Calculated results with some random noise added

## monoclinic HfO₂, La-Ca pair (La_Hf–Ca_Hf)
approximate HSE06 hybrid DFT results
remark: the host may rearrange around Ca_Hf–La_Hf(-1)
(-1/-3) charge transition level above the VBM: 2.22 eV